Learned estimates of DFT results (not first-principles results)

ML-r²SCAN+rVV10 gives 38.9Al2O3–61.1SrO glass (mol%) (remark: a learned potential made the glass) a Young's modulus of 79 GPa.
ML-r²SCAN+rVV10 gives 58.4TeO2–21.1B2O3–17.4TiO2–3.1Ta2O5 glass (mol%) (remark: a learned potential made the glass) a Young's modulus of 52.7 GPa.
ML-r²SCAN+rVV10 predicts that As19Sb37Te30In14 glass (remark: a learned potential made the glass) has a Young's modulus of 28.7 GPa.
ML-r2SCAN predicts that glassy Ca73Ba20Y7 (remark: a learned potential made the glass; the modulus is about 15% above a fully relaxed glass's) has a Young's modulus of 16.2 GPa.